ML estimates for known or invented materials (not calculations)

Compound; Space group; System; Functional; Remark; Result
Pm-3m Ca3BiN (110)/Cmce P (010) interface; -; -; ML-r2SCAN+rVV10; -; minimum atom–atom distance between film and substrate 2.99 angstrom
AsNbO4; P21/c; -; ML-DD-r2SCANH with spin-orbit coupling; -; energy by which the lowest direct gap exceeds the band gap with the DD-r2SCANH functional 0.058 eV
Ca2Ga4Ti3 (20-1) surface; C2/m; -; ML-r2SCAN; -; isotropic surface stress f (tensile positive) 0.89 N/m
Ca2Pd4Sn3Zr; Cm; -; ML-r2SCAN; -; A^U 0.51
PbSn3Se4; P21/m; -; ML-r2SCAN+rVV10 shifted to the HSE06 gap; -; predicted blueshift of the absorption onset from the bandgap 0.414 eV
Pd2RhSn; I-4m2; -; ML-r2SCAN; -; DOS at EF 0.474 per eV per atom
MgNbO6W; P42nm; -; ML-r2SCAN+U; -; elastic tensor component C12 181 GPa
AgCuN2Rh2Sr4; P3m1; -; ML-r2SCAN; -; unscreened intraband plasma energy 3.91 eV
BiK2S4Y; P2/m; -; ML-r2SCAN shifted to the HSE06 gap + SOC; -; static electronic birefringence 0.249
Ti8Ni3Ru; P4/mmm; -; ML-r2SCAN; -; optical reflectivity R at 633 nm 58.5 %
MgNiPtO4; C2; at 300 K; ML-r2SCAN; -; lattice thermal diffusivity (D_lat) 10.4 mm²/s
CdMn2O6Sn; R3; -; ML-r2SCAN+U; -; largest local spin moment inside an integration sphere 3.82 μB
Cr2O8SnV; P21/m; -; ML-r2SCAN+U; -; paramagnetic Curie–Weiss temperature 193 K
Ta0.63Ti0.32Si0.05Ox glass; -; -; ML-r2SCAN with HSE06's shift; "a learned potential made the glass; this method failed a lab check"; optical constant n at 633 nm 2.156
GaLa3PdRu; Pnma; -; ML-r2SCAN; -; K/G 3.30
HgMgO4Pt; Imma; -; ML-r2SCAN; -; r2SCAN band gap before spin-orbit correction 1.08 eV